ML estimates for real and hypothetical materials (not simulated directly):

LiF(100) [Fm-3m]/Ru(10-10) [P63/mmc]
functional: ML-r²SCAN+rVV10
remark: this method failed a lab check
work per unit area to separate the interface into two free surfaces: 0.72 J/m²

CaF2(110) [Fm-3m]/BiVO4(010) [C2/c]
functional: ML-r²SCAN+rVV10
remark: this method failed a lab check
work per unit area to separate the interface into two free surfaces: 0.68 J/m²

MgAu(111) [Pm-3m]/BaCu2Se2(001) [Pnma]
functional: ML-r²SCAN+rVV10
remark: this method failed a lab check
work per unit area to separate the interface into two free surfaces: 1.67 J/m²

ZnSiAs2(110) [I-42d]/C(110) [Fd-3m], fit 2
functional: ML-r²SCAN+rVV10
remark: this method failed a lab check
work per unit area to separate the interface into two free surfaces: 2.58 J/m²

Fm-3m Ar(111) on P4/nmm PaAs2(001)
functional: ML-r²SCAN+rVV10
remark: this method failed a lab check
work per unit area to separate the interface into two free surfaces: 0.18 J/m²

W(110) [Im-3m]/BAs(110) [F-43m], fit 2
functional: ML-r²SCAN+rVV10
remark: this method failed a lab check
work per unit area to separate the interface into two free surfaces: 3.33 J/m²

ZnSe(110) [F-43m]/K3AuO(110) [Pm-3m]
functional: ML-r²SCAN+rVV10
remark: this method failed a lab check
work per unit area to separate the interface into two free surfaces: 0.27 J/m²

R-3m GeSb2Te4(0001) on R-3m RbLaO2(0001)
functional: ML-r²SCAN+rVV10
remark: this method failed a lab check
work per unit area to separate the interface into two free surfaces: 0.29 J/m²

LiF(100) [Fm-3m]/ZrO2(101) [P42/nmc]
functional: ML-r²SCAN+rVV10
remark: this method failed a lab check
work per unit area to separate the interface into two free surfaces: 0.59 J/m²

I4/mcm W5Si3(101) on Pmmn Cu3Sn(100)
functional: ML-r²SCAN+rVV10
remark: this method failed a lab check
work per unit area to separate the interface into two free surfaces: 3.06 J/m²

LaGa2(10-11) [P6/mmm]/BaZnO2(01-12) [P3121]
functional: ML-r²SCAN+rVV10
remark: this method failed a lab check
work per unit area to separate the interface into two free surfaces: 1.61 J/m²

CaHCl(001) [P4/nmm]/Sr2Ru3O10(10-1) [C2/m]
functional: ML-r²SCAN+rVV10
remark: this method failed a lab check
work per unit area to separate the interface into two free surfaces: 0.48 J/m²